Compound & Functional & Remark & Result \\
\hline
InAsSb (12.5% Sb)/InPSb (31.25% Sb) heterostructure, coherently strained to (001)-oriented GaSb & ML-HSE06 + SOC & this method failed a lab check & conduction-band offset (InP$_{0.6875}$Sb$_{0.3125}$ minus InAs$_{0.875}$Sb$_{0.125}$) 0.39 eV \\
GaPSb (68.75% Sb)/ZnTe heterostructure, coherently strained to (001)-oriented GaAs & ML-HSE06 + SOC & this method failed a lab check & conduction-band offset (ZnTe minus GaP$_{0.3125}$Sb$_{0.6875}$) 0.33 eV \\
ZnSeTe (62.5% Te)/InGaSb (31.25% In) heterostructure, coherently strained to (001)-oriented In$_{0.125}$Al$_{0.875}$As & ML-HSE06 + SOC & this method failed a lab check & conduction-band offset (In$_{0.3125}$Ga$_{0.6875}$Sb minus ZnSe$_{0.375}$Te$_{0.625}$) -0.46 eV \\
GaN/In0.375Al0.5Ga0.125N on GaN(0001) & ML-HSE06 + SOC & this method failed a lab check & conduction-band offset (In$_{0.375}$Al$_{0.5}$Ga$_{0.125}$N minus GaN) -0.52 eV \\
In0.4375Ga0.5625As/Hg0.1875Cd0.125Mg0.6875Se on CdSe0.875Te0.125(001) & ML-HSE06 + SOC & this method failed a lab check & conduction-band offset (Hg$_{0.1875}$Cd$_{0.125}$Mg$_{0.6875}$Se minus In$_{0.4375}$Ga$_{0.5625}$As) 0.62 eV \\
GaAs0.5625P0.4375/Al0.3125Ga0.6875As0.875Sb0.125 on GaAs(001) & ML-HSE06 + SOC & this method failed a lab check & conduction-band offset (Al$_{0.3125}$Ga$_{0.6875}$As$_{0.875}$Sb$_{0.125}$ minus GaAs$_{0.5625}$P$_{0.4375}$) -0.01 eV \\
GaAs/Hg0.25Mg0.75S on GaAs(001) & ML-HSE06 + SOC & this method failed a lab check & conduction-band offset (Hg$_{0.25}$Mg$_{0.75}$S minus GaAs) -0.21 eV \\
AlGaAs (12.5% Al)/InAlP (37.5% In) heterostructure, coherently strained to (001)-oriented GaAs & ML-HSE06 + SOC & this method failed a lab check & conduction-band offset (In$_{0.375}$Al$_{0.625}$P minus Al$_{0.125}$Ga$_{0.875}$As) -0.04 eV \\
In$_{0.1875}$Al$_{0.6875}$Ga$_{0.125}$N/AlGaN (56.25% Al) heterostructure, coherently strained to (0001)-oriented Al$_{0.8125}$Ga$_{0.1875}$N & ML-HSE06 + SOC & this method failed a lab check & conduction-band offset (Al$_{0.5625}$Ga$_{0.4375}$N minus In$_{0.1875}$Al$_{0.6875}$Ga$_{0.125}$N) 0.55 eV \\
InAlP (81.25% In)/ZnSeTe (18.75% Te) heterostructure, coherently strained to (001)-oriented AlAs$_{0.4375}$P$_{0.5625}$ & ML-HSE06 + SOC & this method failed a lab check & conduction-band offset (ZnSe$_{0.8125}$Te$_{0.1875}$ minus In$_{0.8125}$Al$_{0.1875}$P) 0.10 eV \\
GaAsP (12.5% P)/Al$_{0.8125}$Ga$_{0.1875}$As$_{0.625}$Sb$_{0.375}$ heterostructure, coherently strained to (001)-oriented InAs & ML-HSE06 + SOC & this method failed a lab check & conduction-band offset (Al$_{0.8125}$Ga$_{0.1875}$As$_{0.625}$Sb$_{0.375}$ minus GaAs$_{0.875}$P$_{0.125}$) 0.76 eV \\
ZnSSe (87.5% Se)/GaAsP (18.75% P) heterostructure, coherently strained to (001)-oriented Si$_{0.5}$Ge$_{0.5}$ & ML-HSE06 + SOC & this method failed a lab check & conduction-band offset (GaAs$_{0.8125}$P$_{0.1875}$ minus ZnS$_{0.125}$Se$_{0.875}$) 0.05 eV \\